Neural-network predictions.

When Ge on Ga's site in Ga5P3Se3 (Pmm2) is calculated with ML-hybrid DFT (HSE06) (remark: further charges may be stable), the transition level above valence band (+1/0) is 1.32 eV.
When monoclinic Am2 Cl14 Ge1 Sn1 (C2/m, monoclinic) is calculated with ML-r2SCAN+rVV10, the mean electron mass is 10.4 electron masses.
When cubic Br15 Ga5 K8 (Fd-3, cubic) is calculated with ML-DFT (r2SCAN) (remark: without LO-TO splitting), the top optical phonon is 244 cm⁻¹.
When a-GeAsTe (atomic ratio Ge:As:Te = 16:53:31) is calculated with ML-r2SCAN+rVV10 (remark: a learned potential made the glass), the formation energy is 0.10 eV/atom.
When a neutral gallium-site vacancy (V_{Ga}) in tetragonal Fe5 Ga2 Si1 (P4/mmm, tetragonal) (Ga-rich) is calculated with ML-DFT (r2SCAN), the defect formation energy is 1.29 eV.
We ran ML-r2SCAN+rVV10 on Pm-3m NbRh3(100) on F-43m ZnSe(111)B, fit 2 (remark: this method failed a lab check) and found that its work of separation is 2.66 J/m².
We ran ML-r2SCAN+rVV10 on Au(111) on Mo-ended Mo3Si(110) (A15 structure) (remark: this method failed a lab check) and found that its work of separation is 3.45 J/m².
When Ba2ZrS4 (I4/mmm) is calculated with ML-r2SCAN and r2SCAN+rVV10, the electronic permittivity is 6.49.